Estimates for ideal, clean interfaces

## orthorhombic Cr3C2(001)/monoclinic ZnAs2(100) interface
ML-r2SCAN+rVV10 results
remark: this method failed a lab check: work of separation
work of separation per unit area: 2.13 J/m2

## tetragonal WB(001)/tetragonal NbTe4(100) interface
ML-r2SCAN+rVV10 results
work of separation per unit area: 1.1 J/m2